Estimates for ideal, clean interfaces

Hf₃Al₃C₅(0001) deposited on MgPd(111) / surrogate r2SCAN+rVV10 / separation work: 3 J m-2
SrNb₄O₆(001) deposited on LaSn₃(100) / surrogate r2SCAN+rVV10 / separation work: 1.23 J m-2
Fddd TiSi2(001) on P63/mmc Mo2GaC(0001) / surrogate r2SCAN+rVV10 / separation work: 4.87 J m-2
interface between Cu₃Au(111) and α-MoB-type WB(110) / surrogate r2SCAN+rVV10 (remark: this method has passed no lab check, and failed one on pairs that react) / ideal work of separation (W_sep): 2.94 J m-2
F-43m GaP(110) on Pa-3 MgSe2(110) / surrogate r2SCAN+rVV10 / separation work: 0.92 J m-2
Mo₃Si(111) deposited on ZrCl₂(0001) / surrogate r2SCAN+rVV10 (remark: this method failed a lab check: work of separation) / separation work: 0.63 J m-2
AlInAs₂(001) [zincblende (100)] deposited on ZnSe(110) / surrogate r2SCAN+rVV10 / separation work: 0.48 J m-2
PdTe(101̄0) deposited on PdSi(101) / surrogate r2SCAN+rVV10 / separation work: 1.19 J m-2